Surrogate-model predictions

| Compound | Method | Remark | Result |
|---|---|---|---|
| Cmcm SrSn(111)/P6_3/mmc Os(10-11) | ML-r²SCAN+rVV10 | - | work of separation per unit area 3.02 J/m^2 |
| P-6m2 WC(10-10)/Pnma LaYO3(100) | ML-r²SCAN+rVV10 | this method failed a lab check: work of separation | work of separation per unit area 1.71 J/m^2 |
| Pm-3m SrMg(110)/P2_12_12_1 BaSiO3(001) | ML-r²SCAN+rVV10 | this method failed a lab check: work of separation | work of separation per unit area 0.73 J/m^2 |
| V(110) on a B-terminated MoB2(0001) substrate | ML-r²SCAN+rVV10 | this method has passed no lab check, and failed one on pairs that react | interface separation energy 6.09 J/m^2 |
| Pm-3m ScPd3(100) on P4/mmm FePt(001) | ML-r²SCAN+rVV10 | - | work of separation per unit area 4.5 J/m^2 |
| I4/mcm Ta2Si(101)/P-6m2 WC(11-20) | ML-r²SCAN+rVV10 | - | work of separation per unit area 4.56 J/m^2 |
| Pm-3m SrTl(110)/Fm-3m Pd(100) | ML-r²SCAN+rVV10 | - | work of separation per unit area 3.13 J/m^2 |
| Pmmn Cu3Al(001)/P2_12_12 Pd7Se4(110) | ML-r²SCAN+rVV10 | - | work of separation per unit area 2.61 J/m^2 |
| I4/mmm WSi2(001)/R-3m Bi2Te2Se(0001) | ML-r²SCAN+rVV10 | this method failed a lab check: work of separation | work of separation per unit area 0.52 J/m^2 |
| R3m NiS(11-20)/Fm-3m YB12(100) | ML-r²SCAN+rVV10 | - | work of separation per unit area 2.16 J/m^2 |
| Cmcm LaRh(010) on Pmmn TaNi3(001) | ML-r²SCAN+rVV10 | - | work of separation per unit area 2.95 J/m^2 |
| P-6m2 NbN(10-11)/Pnma CaZrO3(001) | ML-r²SCAN+rVV10 | this method failed a lab check: work of separation | work of separation per unit area 2.23 J/m^2 |